Approximate values from a learned model (not simulated directly).

- Fm-3m MgO(100) on Fm-3m Pd(111): ML-r²SCAN+rVV10 (remark: this method failed a lab check) separation work 1.12 J/m²
- P6_3/mmc Zr(0001) on P-1 In4Sn3O12(001): ML-r²SCAN+rVV10 (remark: this method failed a lab check) separation work 5.00 J/m²
- Cmcm ZrSi2(001) on P6_3/mmc AuSn(10-10): ML-r²SCAN+rVV10 (remark: this method failed a lab check) separation work 1.63 J/m²
- Pmc2_1 ScAlN2(110) [wurtzite (10-10)] on P6_3/mcm Zr5Si3(10-10): ML-r²SCAN+rVV10 (remark: this method failed a lab check) separation work 2.88 J/m²
- Cmcm ZrSi2(010) on Pnma GeSe(001): ML-r²SCAN+rVV10 (remark: this method failed a lab check) separation work 1.71 J/m²
- Fm-3m LiI(100) on Pm-3m CoZrO3(100): ML-r²SCAN+rVV10 (remark: this method failed a lab check) separation work 0.76 J/m²
- C2/m As2Te3(001) on I-42d CuGaS2(101): ML-r²SCAN+rVV10 (remark: this method failed a lab check) separation work 0.41 J/m²
- Cmce BaB2Se6(001) on Fm-3m PbS(100), fit 2: ML-r²SCAN+rVV10 (remark: this method failed a lab check) separation work 0.29 J/m²